# Estimates from a network trained on simulations for possibly hypothetical materials (not first-principles results)

ML-r2SCAN meta-GGA run on Sc2Hf2ZrS5 in I4/mmm, (112) surface finished: work function = 3.2 eV
ML-r2SCAN meta-GGA run on tetragonal Rh₃Si in I4/mcm, (101)-oriented surface finished: adsorption energy of H by r2SCAN = -0.7 eV
ML-r2SCAN+rVV10 with HSE06 band edges run on LiC (011)/monoclinic Bi₂S₃ (101̄) heterostructure finished: valence offset (film less substrate) = -1.2 eV
ML-r2SCAN and r2SCAN+rVV10 run on monoclinic ordered SnSe₀.₇₅S₀.₂₅ in Pm finished: static permittivity = 30
an ML model of the study of adsorption in HSE06+D4 (starting from r2SCAN's structures) run on monoclinic Rb₃Sc₈Sn₁₂ in P2/m, (112)-oriented surface finished: adsorption energy of OH by HSE06+D4 = -2.0 eV
ML-r2SCAN, quasi-harmonic to first order run on B3Al11 in Immm finished: mean linear thermal expansion at 300 K by r2SCAN = 13 10⁻⁶/K
ML-HSE06 hybrid DFT run on orthorhombic K₂NiO₂ in Cmc2₁ finished: predicted band gap = 3.7 eV
ML-r2SCAN+rVV10 run on glassy Hf₂₂.₇B₁₂.₈O₆₄.₅ (remark: a learned potential made the glass) finished: formation energy = -3.3 eV/atom
ML-r2SCAN meta-GGA run on monoclinic calcium metavanadate (CaV₂O₆) in C2/m, paired Ca-on-V and V-on-Ca antisites, charge: 0 finished: energy to exchange two nearby atoms = 3.9 eV
ML-r2SCAN meta-GGA run on Rb4PuF10 in P4/m finished: predicted band gap = 1.0 eV
ML-r2SCAN+rVV10 run on TeO₂ (110) with a LaCuOSe (100) overlayer (remark: this method failed a lab check) finished: work of separation = 0.9 J/m²
ML-r2SCAN+rVV10 with HSE06 band edges run on CdAs₂O₆ (101̄0)/cubic C (100) heterostructure, coincidence cell 3 finished: valence offset (film less substrate) = -2.3 eV
ML-r2SCAN meta-GGA run on tetragonal AgInSn in P4/nmm finished: energy of formation = 0.0 eV/atom
ML-r2SCAN+rVV10 run on glassy Si₁₉.₇Hf₁₀.₆Mg₉.₁O₄₂.₄N₁₈.₂ (remark: a learned potential made the glass) finished: formation energy = -2.6 eV/atom
ML-DFT (PBEsol) run on orthorhombic Sc₃Ni₃B₂₄PC in Cmcm finished: phonon-limited resistivity at 300 K = 37 μΩ cm
ML-r2SCAN+U run on V3Cr2RhN6O24F6 in P-1 finished: shear modulus = 22 GPa
ML-r2SCAN meta-GGA run on orthorhombic NaMgBi in Pbca finished: mean lattice thermal conductivity with one isotope of each element at 300 K by the Boltzmann equation in r2SCAN = 1.3 W/(m K)
ML-r2SCAN meta-GGA run on rhombohedral Y₃Mg₂CrS₈ in R3̄m finished: energy of formation = -1.9 eV/atom
ML-r2SCAN meta-GGA run on Mg18Hg17GeS36 in P-1 finished: mean electron mass = 0.3 m_e
ML-r2SCAN and r2SCAN+rVV10 run on BaSr2CaSe4 in P2/m finished: static permittivity = 11
ML-r2SCAN+rVV10 run on rhombohedral Zr₃Zn₄ in R3̄, (0001)-oriented surface finished: work function = 4.0 eV
ML-r2SCAN+rVV10 with HSE06 band edges run on K2Te in Fm-3m, Fe on Te's site (remark: further charges may be stable) finished: transition level above valence band (+1/0) = 1.3 eV
ML-r2SCAN meta-GGA run on CaCd2Cl2O4 in P4/mmm finished: electronic permittivity by r2SCAN = 3.6
ML-r2SCAN+rVV10 run on Mn2PtGe in R3m finished: shear modulus = 34 GPa
ML-r2SCAN+rVV10 run on amorphous Sb31Ge7S62 (remark: a learned potential made the glass) finished: Young's modulus = 18 GPa
ML-r2SCAN+rVV10 run on InP (100) with an InGaP₂ (100) [zincblende (110)] overlayer (remark: this method failed a lab check) finished: work of separation = 1.4 J/m²
ML-r2SCAN meta-GGA run on orthorhombic Rb₂Co₃S₄ in Ibam (remark: without LO-TO splitting) finished: top optical phonon = 336 cm-1
ML-r2SCAN meta-GGA run on monoclinic Al₂VSe₂S₂ in P2₁/m finished: electronic permittivity by r2SCAN = 5.7
ML-r2SCAN with HSE06's shift run on glassy antimony-tellurium-sulfur (22 at.% Sb, 53 at.% Te and 25 at.% S) (remark: a learned potential made the glass; this method failed a lab check) finished: predicted Tauc gap = 0.7 eV
ML-r2SCAN meta-GGA run on monoclinic Y₆AgS₅ in C2/m finished: shear modulus = 48 GPa
ML-r2SCAN meta-GGA run on orthorhombic YMn₄Fe₁₀Ni₄Pd₂ in Imm2 finished: plasma frequency = 3.1 eV
ML-r2SCAN+rVV10 run on triclinic Cs₄Na₈Hg₃Te₄Se₄ in P1̄ finished: mean electron mass = 0.4 m_e